Approximate values from a learned model for possibly hypothetical materials:

At the ML-DFT (r2SCAN) level, Nb3Rh on Ge(001) shows an interface energy per unit area of 0.5 J/m². At the ML-DFT (r2SCAN) level, the TaSi2/β-Ga2O3(-201) interface shows an interface energy per unit area of 0.2 J/m². According to ML-DFT (r2SCAN), the AgZn/Si(110) interface, with In segregation has an interface energy per unit area of 0.9 J/m². At the ML-DFT (r2SCAN) level, the ErS/ZnO(0001) interface shows an interface energy per unit area of -3.3 J/m². At the ML-DFT (r2SCAN) level, the NbIr/N-terminated diamond(001) interface shows an interface energy per unit area of 3.0 J/m². According to ML-DFT (r2SCAN), Pt2Ge on AlAs(110) has an interface energy per unit area of 0.2 J/m². At the ML-DFT (r2SCAN) level, the VRh/Ga2AsSb(110) interface shows an interface energy per unit area of 0.3 J/m². At the ML-DFT (r2SCAN) level, the YNi/InP(001) interface shows an interface energy per unit area of -1.7 J/m². At the ML-DFT (r2SCAN) level, the PdSn3/AlN(0001) interface shows an interface energy per unit area of 1.8 J/m². According to ML-DFT (r2SCAN), the HfPd3/InAs(110) interface has an interface energy per unit area of 1.0 J/m². At the ML-DFT (r2SCAN) level, the Hf2Pd/Cd2SeTe(110) interface shows an interface energy per unit area of 0.3 J/m². At the ML-DFT (r2SCAN) level, the LaRu2/Ga2AsSb(001) interface shows an interface energy per unit area of -1.4 J/m².